Machine-learning estimates for possibly hypothetical materials.

[ML-r2SCAN+rVV10 with HSE06 band edges] cubic C (111)/trigonal SrGeTeO6 (11-20) interface, lattice match 2: valence offset (film less substrate) = 2.02 eV
[ML-r2SCAN+rVV10 with HSE06 band edges] R-3m NaInSe2(11-20) on F-43m CdSe(110): valence offset (film less substrate) = -0.31 eV
[ML-r2SCAN+rVV10 with HSE06 band edges] rhombohedral Al2O3 (0001)/RbS (011) (Immm) interface: valence offset (film less substrate) = -2.46 eV
[ML-r2SCAN+rVV10 with HSE06 band edges] cubic ZnSe (110)/rhombohedral Bi2GeTe4 (0001) interface: valence offset (film less substrate) = -0.87 eV